# Neural-network predictions (not simulated directly)

CsHf3Nb3Cu2Ge8 [P6/mmm] was studied in ML-r²SCAN+rVV10, where its formation energy equals -0.43 eV/atom.

Within ML-r2SCAN, Zr2Ag4Zn3 [C2/m] is found to have a formation energy of -0.11 eV/atom.

CaLa2Bi2SrO4 [Amm2] was studied in ML-r2SCAN, where its formation energy equals -2.69 eV/atom.

ScInTe [R-3m] was studied in ML-r²SCAN+rVV10, where its formation energy equals -0.83 eV/atom.